1. film of W₂B on AlGaN₂ (101̄0): ML-r2SCAN with HSE06 band edges (remark: this method failed a lab check) barrier height ΦBn 1.55 eV
2. film of TiRe on ZnTe (001): ML-r2SCAN with HSE06 band edges (remark: this method failed a lab check) barrier height ΦBn 1.31 eV